Neural-network predictions for materials that may not exist (not simulated directly):

Q: What does ML-r2SCAN+rVV10 give for the cubic CuI(110)/BaAl2Te4(100) interface (remark: this method failed a lab check)?
A: The work of separation is 0.27 J/m².

Q: What does ML-r2SCAN+rVV10 give for the CuAlSe2(101)/Bi2MoO6(100) interface (remark: this method failed a lab check)?
A: The work of separation is 0.96 J/m².

Q: What does ML-r2SCAN+rVV10 give for P63/mmc AlTi4N3(0001) on Fm-3m Mg2Si(110) (remark: this method failed a lab check)?
A: The work of separation is 2.97 J/m².

Q: What does ML-r2SCAN+rVV10 give for the SrSn(010)/Ta5B6(010) interface (remark: this method failed a lab check)?
A: The work of separation is 1.74 J/m².

Task: estimate the ML-r2SCAN+rVV10 result for the WC(11-20)/cubic PbTiO3(100) interface (remark: this method failed a lab check).
Answer: work of separation 2.63 J/m²

Task: estimate the ML-r2SCAN+rVV10 result for the ScSb(100)/Ag2SeO4(001) interface (remark: this method failed a lab check).
Answer: work of separation 1.55 J/m²

Q: What does ML-r2SCAN+rVV10 give for the YB2(10-11)/CaBr2(110) interface (remark: this method failed a lab check)?
A: The work of separation is 0.53 J/m².

Task: estimate the ML-r2SCAN+rVV10 result for the NbAu2(11-20)/1T'-MoTe2(001) interface (remark: this method failed a lab check).
Answer: work of separation 1.22 J/m²

Task: estimate the ML-r2SCAN+rVV10 result for I4/mmm In(101) on P42/mnm GeO2(110) (remark: this method failed a lab check).
Answer: work of separation 1.04 J/m²

Task: estimate the ML-r2SCAN+rVV10 result for the Pt(111)/InP(110) interface (remark: this method failed a lab check).
Answer: work of separation 2.65 J/m²

Task: estimate the ML-r2SCAN+rVV10 result for the SiGe(110)/Na3P(0001) interface (remark: this method failed a lab check).
Answer: work of separation 0.83 J/m²

Q: What does ML-r2SCAN+rVV10 give for the V(110)/IrSb3(110) interface (remark: this method failed a lab check)?
A: The work of separation is 3.19 J/m².

Q: What does ML-r2SCAN+rVV10 give for the cubic ZnS(111)A/ZrN(100) interface (remark: this method failed a lab check)?
A: The work of separation is 1.39 J/m².

Task: estimate the ML-r2SCAN+rVV10 result for the TaB2(10-11)/ZnAs(001) interface (remark: this method failed a lab check).
Answer: work of separation 1.27 J/m²

Q: What does ML-r2SCAN+rVV10 give for the BaNbO3(100)/Ti2AlN(0001) interface (remark: this method failed a lab check)?
A: The work of separation is 2.87 J/m².

Q: What does ML-r2SCAN+rVV10 give for the WS2(0001)/SrWO4(112) interface (remark: this method failed a lab check)?
A: The work of separation is 0.33 J/m².